Compound & Symmetry & Case & Method & Result \\
\hline
TaZr$_{4}$Rb$_{2}$N$_{4}$O$_{4}$ & P$\bar{3}$m1 & - & ML-r²SCAN+rVV10 & bulk modulus 144 GPa \\
Zn$_{4}$CaO$_{5}$ & I$\bar{4}$m2 & V$_\text{O}^{0}$ center, oxygen-rich environment & ML-r2SCAN & defect formation enthalpy ΔH$_{f}$ 4.11 eV \\